These calculated values have been blurred a little, so none is exact.

Approximate r²SCAN with HSE06 band edges | Nb/GaN(0001) (remark: this method failed its lab check) | φBn | -0.18 eV
Approximate r²SCAN+rVV10 with HSE06 band edges band offset VBM(film) − VBM(substrate) for the BaTe₂(101) (I4/mcm)/HfSe₃(101) (P2₁/m) interface: about 0.6 eV.
With exchange and correlation described by approximate r²SCAN with HSE06 band edges, the φBn for Cr₃Si/Si(100) (remark: this method failed its lab check) is 0.50 eV.
The approximate r²SCAN+rVV10 with HSE06 band edges functional places the band offset CBM(film) − CBM(substrate) for the Ag₂GeS₃(010) (Cmc2₁)/C(111) (Fd3̄m) interface at about -2.85 eV.
Next is the 2D heterostructure GeS/PtSSe, where approximate r²SCAN+rVV10 with HSE06 band edges puts the band offset CBM(top layer) − CBM(bottom layer) at 0.64 eV.
